ML estimates for materials that may not exist (not first-principles results):

Q: What does ML-HSE06 give for tetragonal CaTiN<sub>2</sub>(101) surface (space group I-42d) (from the bulk band edges)?
A: The electron affinity χ is 0.38 eV.

Q: What does ML-HSE06 give for the (101) surface of LiCN (space group Pmmn) (from the bulk band edges)?
A: The electron affinity χ is 1.30 eV.

Task: estimate the ML-HSE06 result for trigonal Sr<sub>4</sub>Mg<sub>5</sub>CuO<sub>14</sub>(10-10) surface (space group P3<sub>1</sub>21) (from the bulk band edges).
Answer: electron affinity χ 4.02 eV

Task: estimate the ML-HSE06 result for monoclinic NaGaPt<sub>2</sub>O<sub>6</sub>(11-1) surface (space group C2/c) (from the bulk band edges).
Answer: electron affinity χ 3.48 eV

Task: estimate the ML-HSE06 result for orthorhombic CuMnSiO<sub>4</sub>(110) surface (space group Cmcm) (from the bulk band edges).
Answer: electron affinity χ 3.96 eV

Q: What does ML-r2SCAN give for the (010) surface of YBi2InO6 (space group P21/c) (from the bulk band edges)?
A: The electron affinity χ is 2.21 eV.

Task: estimate the ML-r2SCAN result for tetragonal LuYMgSnO<sub>6</sub>(110) surface (space group I4) (from the bulk band edges).
Answer: electron affinity χ 2.08 eV

Q: What does ML-r²SCAN+rVV10 give for monoclinic ordered SrHf<sub>0.5</sub>Zr<sub>0.5</sub>SeS<sub>2</sub>(001) surface (space group P2<sub>1</sub>/c) (from the bulk band edges)?
A: The electron affinity χ is 4.42 eV.